Estimates for ideal, clean interfaces

Calculations on Pnma SrRuO3(010) on Pnma Ir3Si4(100) with surrogate r2SCAN+rVV10 yield a work of separation (WoS) of 3.86 J m⁻².
With surrogate r2SCAN+rVV10, we obtain for the cubic LuRh2(110)/cubic PbSe(100) interface (remark: this method failed a lab check: work of separation) a work of separation (WoS) of 1.91 J m⁻².